- Pm-3m ScRh3(100) on P-1 In4Sn3O12(01-1): ML-r2SCAN+rVV10 closest atomic contact across the interface 2.0 Å
- PbBr2(001) (Pnma)/HfRu(111) (Pm-3m) interface: ML-r2SCAN+rVV10 closest atomic contact across the interface 2.5 Å
- BaB2Se6(001) (Cmce)/Sn2S3(001) (Pnma) interface: ML-r2SCAN+rVV10 closest atomic contact across the interface 3.2 Å
- WN(0001) (P-6m2)/SrZnO2(101) (Pnma) interface: ML-r2SCAN+rVV10 closest atomic contact across the interface 1.9 Å
- Cr2AlC(0001) (P63/mmc)/Si(110) (Fd-3m) interface: ML-r2SCAN+rVV10 closest atomic contact across the interface 2.3 Å
- ZrSi(010) (Cmcm)/InP(110) (F-43m) interface: ML-r2SCAN+rVV10 closest atomic contact across the interface 2.4 Å
- P63/mmc Tm(0001) on P63mc GaN(0001)A, fit 3: ML-r2SCAN+rVV10 closest atomic contact across the interface 2.1 Å
- Rh(111) (Fm-3m)/SrSn2As2(0001) (R-3m) interface: ML-r2SCAN+rVV10 closest atomic contact across the interface 2.5 Å
- Pnma NiGe(001) on I4/mmm Sr3Ti2O7(001): ML-r2SCAN+rVV10 closest atomic contact across the interface 1.9 Å
- CuTe(001) (Pmmn)/Cu3Al(100) (Pmmn) interface: ML-r2SCAN+rVV10 closest atomic contact across the interface 2.7 Å
- I41/amd WB(001) on P63/mmc LiNbO2(0001): ML-r2SCAN+rVV10 closest atomic contact across the interface 2.4 Å
- P42/nmc ZrO2(001) on Fd-3m MgAl2O4(100): ML-r2SCAN+rVV10 closest atomic contact across the interface 1.8 Å
- CrB4(001) (Pnnm)/MoSe2(0001) (P63/mmc) interface: ML-r2SCAN+rVV10 closest atomic contact across the interface 2.4 Å
- I4/mmm SnF4(001) on Pbca PdS2(001): ML-r2SCAN+rVV10 closest atomic contact across the interface 2.9 Å
- FeCo(110) (Pm-3m)/SiC(110) (F-43m) interface: ML-r2SCAN+rVV10 closest atomic contact across the interface 2.0 Å
- MoTe2(0001) (P63/mmc)/InGaP2(112) (P-4m2) [zincblende (110)] interface: ML-r2SCAN+rVV10 closest atomic contact across the interface 3.5 Å